- Na2MgF4 (310) (Fd-3m): ML-r2SCAN ionisation energy 7.4 eV
- Sc4Ti3O12 (10-4) (P-1): ML-r2SCAN ionisation energy 6.9 eV
- Tb2SnO5 (P21/c), (010) surface: ML-r2SCAN (remark: 4f levels left out) ionisation energy 6.4 eV
- Sm2O2(O2) (C2/m), (30-1) surface: ML-r2SCAN (remark: 4f levels left out) ionisation energy 5.2 eV